Surrogate-model predictions

V3B2(110)/PtGe2(110) interface | ML-estimated r2SCAN+rVV10 | ideal work of separation (W_sep): 3.67 J m-2
P63/mmc MoTe2(0001) on Fdd2 PtF4(010) | ML-estimated r2SCAN+rVV10 | ideal work of separation (W_sep): 0.57 J m-2